Formula, Symmetry, Functional, Reflectance R (hν < E_g)
Li2CdBe3In2S8, P1, ML-hybrid DFT (HSE06), 0.140